Estimated by a model fitted to DFT

- zinc-blende GaAs (F-43m), Al on Ga's site next to B on Ga's site: estimated HSE06 association energy for Al_Ga^0 + B_Ga^0 -> (Al_Ga-B_Ga)^0 (energy cost of separating the pair) -0.02 eV
- baddeleyite (zirconia), Re-In pair (Re_Zr–In_Zr): estimated HSE06 (remark: shallow levels aren't counted) transition level ε(0/−) measured from the VBM 3.9 eV
- alpha-quartz silica, F-Fe pair (F_i–Fe_Si): surrogate HSE06 association energy for Fe_Si^0 + F_i^0 -> (Fe_Si-F_i)^0 (energy cost of separating the pair) 1.49 eV
- baddeleyite-type hafnium oxide, K-Lu pair (K_i–Lu_Hf): estimated HSE06 (remark: shallow levels aren't counted) transition level ε(+/0) measured from the VBM 0.31 eV
- germanium-I, Cu-Te pair (Cu_i–Te_Ge): ML-predicted HSE06 (remark: shallow levels aren't counted) transition level ε(3+/+) measured from the VBM 0.46 eV
- wurtzite aluminum nitride (P6_3mc), Te-Sc pair (Te_N–Sc_Al): ML-estimated HSE06 association energy for Sc_Al^0 + Te_N^0 -> (Sc_Al-Te_N)^0 (energy cost of separating the pair) 0.54 eV
- molybdenite (molybdenum disulfide) (P6_3/mmc), Li-vacancy pair (Li_i–V_S): ML-HSE06 association energy for neutral pair from neutral constituents (energy cost of separating the pair) 1.41 eV
- alpha-quartz germanium dioxide, Cu-Te pair (Cu_i–Te_O): ML-HSE06 association energy for Te_O^+ + Cu_i^+ -> (Te_O-Cu_i)^2+ (energy cost of separating the pair) 0.17 eV
- 4H-silicon carbide, N-B pair (N_i–B_C): surrogate HSE06 association energy for B_C^0 + N_i^+ -> (B_C-N_i)^+ (energy cost of separating the pair) 2.57 eV
- rock salt magnesium oxide (Fm-3m), migration of the Ag_Mg–V_Mg pair, q = -3: surrogate r2SCAN migration barrier 1.95 eV
- cuprite (cuprous oxide), N-Al pair (N_i–Al_Cu): ML-HSE06 association energy for Al_Cu^+ + N_i^- -> (Al_Cu-N_i)^0 (energy cost of separating the pair) 1.37 eV
- β-silicon nitride (P6_3/m), Ga-Be pair (Ga_Si–Be_Si): surrogate HSE06 association energy for Be_Si^0 + Ga_Si^- -> (Be_Si-Ga_Si)^- (energy cost of separating the pair) 0.45 eV